| Compound | Symmetry | System | Method | Remark | Result |
|---|---|---|---|---|---|
| amorphous Pr0.7Al0.3O1.5 on ML MoS2 | - | - | ML-r2SCAN with hybrid band edges | a learned potential made the glass; this method failed a lab check; 4f levels left out | conduction band offset (CBO, Pr0.7Al0.3O1.5 relative to MoS2) 3.5 eV |
| SrBrF5 | P-1, #2 | (001)-oriented surface | ML-DFT (r2SCAN) | - | IP 8.1 eV |